The following values are all machine-learning estimates of the named functional's results, rather than calculations or measurements. Some random noise has been added.

In ML-estimated HSE06, the binding energy (separated minus paired, all defects neutral) associated with one Pd atom in an interstitial position paired with Sb on the Si sublattice at nearest-neighbour distance in Si (Fd-3m) is 0.3 eV.
Method: ML-estimated HSE06; property: stepwise interstitial binding energy; structure: interstitial Al trapped by a vacancy with two P on neighbouring lattice sites in Ge (remark: all defects neutral); value: 5.03 eV.
For Ge (Fd-3m) containing substitutional Zn on the Ge site and Mg substituting for Ge as nearest neighbours, we find the ML-estimated HSE06 pair binding strength (energy by which the neutral pair lies below its separate neutral constituents) to be about 0.9 eV.
Using ML-estimated r2SCAN, we find that the segregation energy (best interface site versus semiconductor bulk, negative values favour pile-up) for substitutional Zn at the interface of Si(110) with an overlayer of Nb2Se3 (remark: an idealized interface) is -1.7 eV.
The solute segregation energy (energy with the dopant at its preferred interface site less that with it in the semiconductor) for Sb on a host lattice site at the buried interface of TiSb-covered Si(001) (remark: an idealized interface), according to ML-estimated r2SCAN, is -1.0 eV.
Density functional theory with ML-estimated HSE06 puts the pair stabilization energy (energy saved by combining two neutral defects into a neutral complex) for the Pd_i defect trapped at a vacancy left by a missing C atom in 3C-SiC at 6.0 eV.
With the ML-estimated r2SCAN functional, the relaxed separation energy per unit area for Nb(110) bonded to niobium monoxide-type NbO(110) with 4.0e14 B atoms per square centimetre in between (remark: not checked against measurements) works out to 3.6 J/m².
The value we adopt for the ML-estimated HSE06 pair stabilization energy (energy saved by combining two neutral defects into a neutral complex) of Cu occupying one Te site and the Nb-on-Te substitution on neighbouring sites in monolayer MoTe2 is 1.0 eV.
Note that the ML-estimated r2SCAN+rVV10 relaxed work of separation (impurity left on the energetically preferred surface) for Rh(111) bonded to Ti-ended Ti3SiC2(0001) (312 MAX structure) with 1.2e15 H atoms per square centimetre in between (remark: this method has passed no lab check, and failed one on pairs that react) is 2.8 J/m2.
The ML-estimated HSE06 functional places the neutral-pair binding energy for Ta at an interstitial site as a nearest neighbour of substitutional Na on the Si site in SiGe (F-43m) at 2.1 eV.
For a system consisting of a single B atom replacing Si at the interface of SiGe(001) with an overlayer of Yb3Si5 (AlB2 type with ordered vacancies) (remark: an idealized interface), the ML-estimated r2SCAN segregation energy (best interface site versus semiconductor bulk, negative values favour pile-up) is about -0.8 eV.
